P-3m1 PtSe2(0001) on Fm-3m K2O(111) by ML-r2SCAN+rVV10 with HSE06 band edges (remark: this method failed a lab check) -> electron Schottky barrier 2.56 eV
Pm-3m SmRh(111) on I4/m CsAgO(101) by ML-r2SCAN+rVV10 with HSE06 band edges (remark: this method failed a lab check; 4f levels left out) -> electron Schottky barrier 0.13 eV
I41md NbAs(001) on Pmc21 AlInN2(100) [wurtzite (11-20)], fit 2 by ML-r2SCAN+rVV10 with HSE06 band edges (remark: this method failed a lab check) -> electron Schottky barrier 0.43 eV
CuAl<sub>2</sub> (101) on a Sb<sub>2</sub>S<sub>3</sub> (100) substrate by ML-r2SCAN+rVV10 with HSE06 band edges (remark: this method failed a lab check) -> electron Schottky barrier 0.48 eV
Ta<sub>2</sub>B (211) on a SnO<sub>2</sub> (100) substrate, coincidence cell 2 by ML-r2SCAN+rVV10 with HSE06 band edges (remark: this method failed a lab check) -> electron Schottky barrier -0.52 eV
Fm-3m Co2FeAl(110) on I41/amd Mg2NF(001) by ML-r2SCAN+rVV10 with HSE06 band edges (remark: this method failed a lab check) -> electron Schottky barrier 1.80 eV
Ti (0001) on a Bi<sub>2</sub>O<sub>2</sub>Se (103) substrate by ML-r2SCAN+rVV10 with HSE06 band edges (remark: this method failed a lab check) -> electron Schottky barrier -0.48 eV
P63/mmc Mg(10-11) on F-43m GaAs(110) by ML-r2SCAN+rVV10 with HSE06 band edges (remark: this method failed a lab check) -> electron Schottky barrier 0.66 eV